Ni<sub>4</sub>IrPd (space group P4/mmm); ML-DFT (r2SCAN); elastic constant (C13) 180 GPa
Ti<sub>8</sub>InZn<sub>2</sub> (space group Immm); ML-DFT (r2SCAN); elastic constant (C13) 73 GPa
Sr<sub>2</sub>Cu<sub>2</sub>Au<sub>15</sub> (space group R-3m); ML-DFT (r2SCAN); elastic constant (C13) 94 GPa
Y<sub>2</sub>GeTe (space group R-3m); ML-DFT (r2SCAN); elastic constant (C13) 43 GPa
Mg5Rh6P (space group Immm); ML-DFT (r2SCAN); elastic constant (C13) 88 GPa
Ba3In4Hg3Se12 (space group P1); ML-r2SCAN+rVV10; elastic constant (C13) 22 GPa
V<sub>2</sub>NbTe<sub>2</sub>S<sub>4</sub> (space group Cm); ML-r2SCAN+rVV10; elastic constant (C13) 16 GPa
Sr<sub>2</sub>RhPdZn (space group R-3); ML-DFT (r2SCAN); elastic constant (C13) 36 GPa
CrB<sub>2</sub>InN (space group P4/mmm); ML-DFT (r2SCAN); elastic constant (C13) 61 GPa
La<sub>2</sub>WPd<sub>4</sub>As<sub>3</sub> (space group Pm); ML-DFT (r2SCAN); elastic constant (C13) 94 GPa
CuTaSnS<sub>4</sub> (space group Imma); ML-DFT (r2SCAN); elastic constant (C13) 59 GPa
Ba<sub>2</sub>In<sub>2</sub>Ge<sub>4</sub>O<sub>13</sub> (space group C2/c); ML-DFT (r2SCAN); elastic constant (C13) 69 GPa